Machine-learning estimates, not calculations

SiC (P63mc), Y_C + V_C complex [+3], 4H
functional: ML-predicted HSE06
migration energy: 5.08 eV

C (Fd-3m), pair made of interstitial vanadium and a substitutional As impurity
functional: ML-DFT-HSE06
binding energy (positive if they attract) (between neutral defects): 3.29 eV

monoclinic ZrO2 (P21/c), Mg_Zr-Y_Zr complex
functional: ML-predicted HSE06
binding energy (positive if they attract) (Fermi level at the host's own trapped hole's level): 0.72 eV

Al2O3 (C2/m), Ta atom at an interstitial site, q = 0, θ-phase
functional: surrogate r2SCAN
rate-limiting migration barrier: 0.58 eV

zinc-blende GaAs, Li on Ga's site next to interstitial Fe
functional: surrogate HSE06
fixed-charge binding energy for Li_Ga(-2) + Fe_i(+1) → Li_Ga–Fe_i(-1): 1.04 eV

silicon, Nb(Si) diffusing via V(Si) [+1]
functional: ML-estimated r2SCAN
migration barrier: 2.03 eV

ferroelectric orthorhombic HfO2, nearest-neighbor pair of interstitial potassium and interstitial hydrogen
functional: ML-predicted HSE06
binding energy for E_F pinned at the host's own trapped hole's level: -0.05 eV

wurtzite AlN (P63mc), B-on-Al substitution directly beside the O interstitial
functional: ML-predicted HSE06
complex binding energy, B_Al(+1) + O_i(+1) → B_Al–O_i(+2): 1.07 eV

HfZrO4 (Pc), Sc_Hf substitutional defect adjacent to Mn occupying one Hf site, an ordered alloy
functional: ML-estimated HSE06
remark: shallow levels aren't counted
CBM-referenced depth of ε(+1/0): 4.75 eV